These notes report only estimates from a machine-learned model of what the named methods would give, not calculations or measurements. Some random noise has been added.

Next is a film of Co(0001) on α-cristobalite-type SiO2(101) with 2.4e14 Si atoms per square centimetre at the interface (remark: not checked against measurements), where ML-r2SCAN puts the interfacial work of separation at 0.0 J/m2.
The neutral complex binding energy that ML-HSE06 assigns to Ca on the Si sublattice in the first coordination shell of interstitial Zn in SiGe, ordered as zinc blende (the real alloy is random) is 2.8 eV.
The short answer is that the ML-r2SCAN relaxed separation energy per unit area for RuAl(110) on rock salt-type VC(110) with an amount of S equivalent to 1/3 ML trapped beneath the film (remark: not checked against measurements) is 1.1 J/m².
If ML-r2SCAN+rVV10 is used for Ir(001) on LiYF4(112) (scheelite structure) with 6.4e14 atoms/cm² of N trapped beneath the film (remark: this method failed a lab check: a work of adhesion's change between two substrates), the resulting relaxed adhesion energy (work per area to split the interface, minimized over which surface keeps the impurity) is about 0.50 J/m2.
We consider the Cu(001)/Si2N2O(010) (sinoite structure) interface with a sheet density of 9.9e14 N atoms per cm² (remark: not checked against measurements), for which the ML-r2SCAN work of adhesion (energy per area to part the interface into relaxed surfaces, leaving the impurity where the energy is lower) is 0.6 J/m2.
[ML-r2SCAN] The segregation energy per atom (most stable interface position minus a position inside the semiconductor) for Os on Ge(111) with N on a host lattice site at the interface (remark: an idealized interface) is -2.0 eV.
Within the ML-HSE06 approximation, the neutral binding energy (referenced to the two isolated neutral defects, positive if pairing is favoured) for one Zn atom in an interstitial position and Zn at an interstitial site in adjacent positions in the SiGe lattice takes the value about 0.87 eV.
Here the capture energy (drop in energy on adding one neutral interstitial to the neutral cluster) for the Au_i defect held at a complex of one vacancy and two Be on adjoining lattice sites in germanium is given by ML-HSE06 as 4.21 eV.
Going by ML-HSE06, the total neutral-cluster binding energy for the dopant-decorated vacancy Sn4V in germanium should be 2.2 eV.
Next is an interface between amorphous Y0.8Al0.2O1.5 and Si(001) containing a substitutional Se atom (remark: an idealized interface; a learned potential made the glass), where ML-r2SCAN puts the dopant segregation energy at -1.1 eV.
The ML-r2SCAN value of the segregation energy (best interface site versus semiconductor bulk, negative values favour pile-up) for an interface between Pt5Ga3 and SiGe(110) containing the F interstitial (remark: an idealized interface) is -0.95 eV.
Method: ML-HSE06; property: binding energy (neutral pair relative to its separate neutral parts, positive if bound); structure: a single Zr vacancy with Mg occupying one Zr site as its nearest neighbour in zircon, ZrSiO4; value: -0.57 eV.
